Machine-learning estimates, not calculations

According to ML-estimated r2SCAN, Cd in interstitial configuration with charge 0 in AlAs in F-43m (zinc-blende) has a migration barrier of 0.8 eV. According to surrogate HSE06, an extra, interstitial O atom beside Sn replacing a Ga atom in zinc-blende GaAs in F-43m has an energy released by the reaction Sn_Ga(+1) + O_i(0) → Sn_Ga–O_i(+1) of 0 eV.